Within ML-r2SCAN meta-GGA, Au3Mg2Sn (P4/mmm) is found to have an elastic stiffness C44 of 27.5 GPa. Pt5In4Ge (P4/mmm) was studied in ML-r2SCAN meta-GGA, where its elastic stiffness C44 equals 39.0 GPa.